Approximate values: calculated results with some random noise added.

The approximate r2SCAN data give the upper-bound migration barrier for 3D percolation for Ca migration by the interstitial mechanism in AlN (P63mc, wurtzite, charge +2) as about 2.05 eV.
This section concerns InGaP$_2$ (110) with a PdCu overlayer (remark: this method failed its lab check), whose barrier height Φ$_{Bn}$ in approximate r2SCAN with HSE06 band edges is 0.6 eV.
For a film of InGaO$_3$ (0001) on Ho$_2$O$_2$Se (0001) (remark: 4f levels left out), the conduction band discontinuity ΔE$_c$ (positive if higher in InGaO$_3$) at the approximate r2SCAN+rVV10 with HSE06 band edges level of theory is about -2.34 eV.
The approximate HSE06 + spin-orbit coupling prediction for the change in n-type Schottky barrier height of B for Si in plane 1 (site 3, with 3 Ti and 3 Si as neighbours) at a contact of amorphous Ti0.50Si0.50 on Si, sample 23 is 0.01 eV.
Entry for migration of the zirconium interstitial in HfSiO$_4$ (I4$_1$/amd, tetragonal, zircon-type, q=+2): approximate r2SCAN upper-bound migration barrier for 3D percolation = 2.34 eV.
For reference, the approximate r2SCAN with hybrid band edges valence band discontinuity ΔE$_v$ (positive if higher in GaAs) for the Lu$_{0.8}$Si$_{0.2}$O$_{1.6}$/GaAs interface (remark: a learned potential made the glass; this method failed its lab check) is 2.79 eV.
The entry for Sn migration by the vacancy mechanism in Al (Fm-3m, fcc, on Al's site, paired with a vacancy of Al) records the approximate r2SCAN monovacancy formation energy as 1.2 eV.
Density functional theory with approximate HSE06 puts the migration barrier within the (0 0 1) plane for migration of the silver interstitial in BeO (P6$_3$mc, hexagonal, wurtzite, q=+1) (remark: In r2SCAN a form with the displaced host atom further from the guest, or the host further rearranged, lies up to 0.2 eV below the lowest compact form) at 1.11 eV.
Within approximate HSE06, the metastable E$_{CBM}$ - E(2+/3+) for the $\mathrm{Va_{O}}$–$\mathrm{Nb_{Ti}}$ pair in rutile TiO$_2$ (remark: sensitive to the host's soft mode; Nb_Ti–v_O(+3) may not be converged) comes to 0.43 eV.
Within the approximate r2SCAN approximation, the migration barrier for 3D diffusion for migration of the lithium interstitial in Ge (Fd-3m, cubic, diamond-cubic, q=+1) takes the value 0.59 eV.
Method: approximate HSE06; property: migration barrier for 3D diffusion; structure: Ge migration by the interstitial mechanism in SiC (F-43m, 3C, charge 0); value: 1.3 eV.
Modelling migration of the $\mathrm{As_{P}}$–$\mathrm{Va_{P}}$ pair in GaP (F-43m, cubic, zinc-blende, q=+1) with approximate r2SCAN, one finds that the energy at the top of the highest solute-atom jump is 2.4 eV.
The valence band discontinuity ΔE$_v$ (positive if higher in In$_{0.125}$Ga$_{0.875}$N) for In0.125Ga0.875N/Al0.125Ga0.875N on GaN(10−10) (remark: this method failed a lab check: barrier for holes), according to approximate HSE06 + spin-orbit coupling, is 0.30 eV.
The short answer is that the approximate r2SCAN migration barrier within the (0 0 1) plane for Al migration by the vacancy mechanism in TiSi2 (Fddd, C54, on Ti's site, paired with a vacancy of Ti) is 4.41 eV.
Approximate r2SCAN energy on the Ga site in the fifth atomic layer of GaN relative to the main interface site for the B-on-Al or B-on-Ga substitutional defect at the interface of Al$_{0.25}$Ga$_{0.75}$N on (0001) GaN (areal density 2.85 × 10¹⁴ cm⁻²): about 0.09 eV.
In this work, the valence band discontinuity ΔE$_v$ (positive if higher in Ag$_3$PSe$_4$) for a film of Ag$_3$PSe$_4$ (110) on monoclinic HfO$_2$ (10-1) at the approximate r2SCAN+rVV10 with HSE06 band edges level is about 2.74 eV.
[approximate r2SCAN+rVV10 with HSE06 band edges] The conduction band discontinuity ΔE$_c$ (positive if higher in Mo$_{0.5}$W$_{0.5}$Te$_2$) for a vertical Mo$_{0.5}$W$_{0.5}$Te$_2$/ZrS$_2$ heterostructure of monolayers (remark: unreliable, as it has next to no gap) is 1.24 eV.
